Estimated by a model fitted to DFT

| compound | space group | case | theory | result |
|---|---|---|---|---|
| α-Al2O3 | - | Y on Al's site next to interstitial H | ML-estimated HSE06 | neutral binding energy 0.13 eV |
| SnO | P4/nmm | interstitial beryllium diffusion, tetragonal, charge +2 | ML-estimated r2SCAN | kinetic barrier to long-range diffusion 0.74 eV |
| 3C-SiC | - | P_Si-K_i complex | ML-predicted HSE06 | binding energy, neutral complex from neutral partners -0.51 eV |
| zinc-blende GaAs | - | complex of a Hf atom occupying a Ga site and interstitial Li | surrogate HSE06 | binding energy (positive if they attract) (Hf_Ga(+1) + Li_i(+1) + 2 e⁻ → Hf_Ga–Li_i(0)) -0.01 eV |